Estimates, from a fitted model

For each compound: ML-estimated average volume per atom [Å³]; ML-estimated Debye temperature [K]; ML-estimated bulk modulus [GPa]; ML-estimated coefficient of linear thermal expansion [ppm/°C]
MnBaBF, 17.99, 309, 62, 14.5
BrCCl₃, 27.6, 148, 7.4, 36.9
PrTlTe₂, 35.4, 152, 30.4, 16.5
Sr₂CMn₂H₁₀Cl₂O₁₁, 10.97, 360, 43.6, 18.6
Rb2FeHgC6N6, 18.89, 232, 32.8, 13.4
CuH₆C₄PSi₄ (P2₁/c, No. 14), 12.18, 416, 30.2, 14.8
Sn₃EuCs₄Se₉, 35.5, 130, 16.1, 21.7
K₃Sm₃SiMo₆O₂₆, 14.98, 319, 64, 12.8